At the ML-r2SCAN with hybrid band edges level, amorphous Hf0.6N0.4O2.2 on 4H-SiC (remark: a learned potential made the glass; this method failed a lab check) shows a conduction-band offset ΔE_c (Hf₀.₆N₀.₄O₂.₂ relative to 4H-SiC) of 0.72 eV.
At the ML-r2SCAN+rVV10 with HSE06 band edges level, P42/ncm AuBr(001) on I-42m Cu2CdGeTe4(110) shows a valence band offset (AuBr relative to Cu₂CdGeTe₄) of -0.79 eV.
At the ML-r2SCAN+rVV10 level, amorphous 80WO₃·16TiO₂·4HfO₂ (remark: a learned potential made the glass) shows an E of 43.2 GPa.
At the ML-r2SCAN meta-GGA level, a neutral O vacancy in AgZn2BiO4 (I-42m) (O-rich) shows a defect formation energy of 2.52 eV.